Throughout this document, values are a machine-learned model's estimates of what the named functional would produce, not calculations or measurements. Some random noise has been added.

Going by estimated HSE06 hybrid DFT, the cumulative binding energy for a vacant site bordered by one Ga and three Al in substitutional positions in diamond-cubic Ge (Fd-3m) (remark: all defects neutral) should be 2.18 eV.
Modelling the Ca(001)-on-β-gallia-structured Ga2O3(100) interface carrying 0.83 ML of H (remark: not checked against measurements) with estimated r2SCAN meta-GGA, one finds that the relaxed work of separation (cost per unit area of detaching the film, with the impurity on the more favourable face) is 1.6 J/m².
Method: estimated r²SCAN+rVV10; property: work of adhesion (energy per area to part the interface into relaxed surfaces, leaving the impurity where the energy is lower); structure: the Pd(111)/BeAl2O4(100) interface after the addition of an amount of C equivalent to 0.82 ML (remark: this method failed a lab check: a work of adhesion's change between two substrates); value: 0.83 J/m².
We report the estimated HSE06 hybrid DFT association energy (neutral defects, positive if bound) for a defect pair of a Pd interstitial and a Mn interstitial in hafnium(IV) oxide (Pca21) as 1.4 eV.
The short answer is that the estimated HSE06 hybrid DFT pair binding energy (neutral defects, energy cost of separating the pair) for palladium at a substitutional site paired with germanium at a substitutional site in Si is about 0.0 eV.
For the binding energy Eb (positive if bound) for neutral pair from neutral constituents of the strontium–sodium complex (Sr_{Sn}–Na_{i}) in α-tin monoxide (P4/nmm, tetragonal), estimated HSE06 hybrid DFT yields 1.20 eV.
Evaluating the relaxed adhesion energy (work per area to split the interface, minimized over which surface keeps the impurity) for an interface holding F impurities at 6.9e14 cm⁻² between Mo(110) and Nb2O5(111) (remark: this method failed a lab check: a work of adhesion's change between two substrates) with estimated r²SCAN+rVV10 gives 1.1 J/m².
Applied to the CuAu(101)/4H-structured SiC(10-10) interface after the addition of Zr at a dose of 3.2e14 cm^-2 (remark: not checked against measurements), estimated r2SCAN meta-GGA gives the relaxed film-substrate work of separation as 2.56 J/m².
If you need the binding energy (positive if they attract) (between neutral defects) for a complex of Hf at an interstitial site and a Bi-for-O substitution (Hf_i–Bi_O) in alpha-quartz SiO2, estimated HSE06 hybrid DFT gives 4.3 eV.
The estimated r2SCAN meta-GGA functional places the segregation energy (best interface site versus semiconductor bulk, negative values favour pile-up) for the S_i defect at the boundary between SiGe(001) and a film of amorphous Si0.6Ca0.4O1.16N0.29 (remark: an idealized interface; a learned potential made the glass) at about -0.4 eV.
Estimated HSE06 hybrid DFT predicts the binding energy for neutral defects (isolated defects minus complex) for the Ta$_{\mathrm{Ge}}$–Cd$_{\mathrm{Si}}$ center in zinc-blende SiGe (F-43m, No. 216, an ordered alloy) to be 0.9 eV.
System: an interface between In and Ge(110) containing a single Mn interstitial (remark: an idealized interface); functional: estimated r2SCAN meta-GGA; dopant segregation energy (best interface site relative to the semiconductor interior, negative if the interface is preferred): about -2.31 eV.
Property: Eb (isolated defects minus complex) for neutral defects; system: a vacancy of Hf next to interstitial Al in HfZrO4 (Pc, an ordered alloy); estimated HSE06 hybrid DFT value: 10.33 eV.
